Estimated by a model fitted to DFT

Crystal; Space group; System; Method; Result
4H-SiC; -; Mo_Si-V_C pair; ML-estimated HSE06; binding energy for Mo_Si(0) + v_C(0) → Mo_Si–v_C(0) 2.93 eV
zinc-blende GaAs; -; Li on Ga's site next to Sn on Ga's site; surrogate HSE06; binding energy evaluated at the conduction band's bottom 0.6 eV
zinc-blende ZnS; -; nearest-neighbour configuration of an extra F atom between lattice sites and a single Zn vacancy; ML-predicted HSE06; binding energy of the -1 complex 1.08 eV
antiferrodistortive SrTiO3; -; one Se atom in place of a host O atom paired with the Mo-on-Ti substitution at nearest-neighbour distance; ML-estimated HSE06; fixed-charge binding energy for Mo_Ti(+1) + Se_O(0) → Mo_Ti–Se_O(+1) 0.02 eV
rutile SnO2; -; Co atom at an interstitial site beside P on the O site; surrogate HSE06; Fermi-level-dependent binding energy at the conduction band's bottom 0.9 eV
argutite (GeO2); -; complex of the Be_Ge substitutional defect and S at a site normally held by O at nearest-neighbour separation; ML-HSE06; binding energy (positive if they attract) (Be_Ge(0) + S_O(+2) → Be_Ge–S_O(+2)) 3.97 eV
germanium; -; 1NN complex of the Cr interstitial with Ni on the Ge sublattice; estimated HSE06; reaction energy gain for Ni_Ge(-2) + Cr_i(+2) → Ni_Ge–Cr_i(0) 1.57 eV
c-Si; -; extra, interstitial Li atom beside a F interstitial; ML-HSE06; Fermi-level-dependent binding energy at the conduction band's bottom 0.89 eV
Si2N2O; Cmc21; Ga on the N sublattice directly beside substitutional Ag on the Si site; estimated HSE06; association energy for Ag_Si(+1) + Ga_N(+2) → Ag_Si–Ga_N(+3) 4.92 eV
Hf0.5Zr0.5O2 in hafnia's polar orthorhombic form, with Hf and Zr in alternate (001) planes; -; Ga occupying one Zr site directly beside a single B atom replacing Hf; estimated HSE06; binding energy of the pair in charge state 0 1.09 eV
zinc-blende SiGe; -; Cu interstitial beside P at a Ge site, an ordered alloy; ML-HSE06; complex binding energy for total charge +2 -0.28 eV
fluorite CaF2; -; S on the F sublattice directly beside the As_Ca substitutional defect; ML-estimated HSE06; binding energy in the neutral charge state 3.98 eV
crystalline InGaZnO4, with Ga and Zn ordered in rows; -; Ca on Ga's site next to Zn on Ga's site; surrogate HSE06; complex binding energy, Ca_Ga(+1) + Zn_Ga(0) → Ca_Ga–Zn_Ga(+1) 0.36 eV
α-quartz SiO2; P3221; interstitial Cr next to interstitial Na; ML-predicted HSE06; defect-pair binding energy for Cr_i(0) + Na_i(+1) → Cr_i–Na_i(+1) 0.44 eV
fluorite CeO2; -; Li at an interstitial site in the first coordination shell of a single F atom replacing O; ML-predicted HSE06; binding energy (positive if they attract) (F_O(+1) + Li_i(+1) → F_O–Li_i(+2)) -0.01 eV
monoclinic HfO2; P21/c; nearest-neighbor pair of a Zr atom occupying a Hf site and Mo substituting for Hf; ML-estimated HSE06; binding energy of the -3 complex 0.05 eV